{"formula": "BaPt2S4", "sg": "No. 11", "case": "temperature: 300", "xc": "ML-r2SCAN+rVV10", "mean lattice thermal conductivity with one isotope of each element at 300 K by the Boltzmann equation in r2SCAN [W/(m K)]": 3.3}
{"formula": "Cs2NiS2", "sg": "No. 72", "xc": "ML-r2SCAN+rVV10 and HSE06", "static permittivity": 8.0}
{"formula": "BaSr3Cu8Ge4Se4S12", "sg": "No. 2", "case": "(010) surface plane, from the bulk band edges", "xc": "ML-r2SCAN meta-GGA", "ionization energy [eV]": 4.76}
{"formula": "KBaYWO6", "sg": "No. 129", "xc": "ML-HSE06 hybrid DFT", "electronic permittivity": 4.07}
{"formula": "TeB", "sg": "No. 63", "xc": "ML-r2SCAN meta-GGA", "mean linear thermal expansion at 300 K [ppm/K]": 10.4}
{"formula": "In0.5Ga0.5P/GaP0.5625Sb0.4375 on GaAs(001)", "xc": "ML-HSE06 + spin-orbit coupling", "remark": "this method failed a lab check", "hole barrier from the first layer into the second [eV]": -0.78}
{"formula": "K4Ga4Ge12Si7", "sg": "P-43n", "case": "temperature: 300", "xc": "ML-r2SCAN meta-GGA", "mean lattice thermal conductivity with one isotope of each element at 300 K by the Boltzmann equation in r2SCAN [W/(m K)]": 5.2}
{"formula": "Co74Hf19N7 glass", "xc": "ML-r2SCAN meta-GGA", "remark": "a learned potential made the glass", "formation energy [eV/atom]": -0.10}
{"formula": "AlBZrSiOxNy glass (Al:B:Zr:Si = 63:17:12:8, O:N = 53:47)", "xc": "ML-r2SCAN+rVV10", "remark": "a learned potential made the glass", "Young's modulus [GPa]": 166}
{"formula": "P4/nmm BaHfN2(001) on Cmc21 Si2N2O(010)", "xc": "ML-r2SCAN+rVV10", "remark": "this method failed a lab check", "work of separation [J/m²]": 2.08}
{"formula": "Ca4CuYb3", "sg": "No. 25", "xc": "ML-r2SCAN meta-GGA", "energy of formation [eV/atom]": -0.02}
{"formula": "Y4Sc3AlZn5Ni3", "sg": "I-4m2", "xc": "ML-r2SCAN meta-GGA", "shear modulus [GPa]": 34.1}